Hi all, just a reminder that the ML-estimated linear thermal expansion coefficient of Pnma CaGd2O4 is 9.7 10⁻⁶ K⁻¹. Hi all, just a reminder that the ML-estimated linear thermal expansion coefficient of Bi$_{1.84}$Sb$_{0.16}$S$_3$ is 18.3 10⁻⁶ K⁻¹. Hi all, just a reminder that the ML-estimated linear thermal expansion coefficient of NdSi2Au is 13.8 10⁻⁶ K⁻¹.